tetragonal Ta₃Ga₄Cr [I4̄] by ML-r2SCAN meta-GGA => spectral width of the indefinite-permittivity range 0.000 eV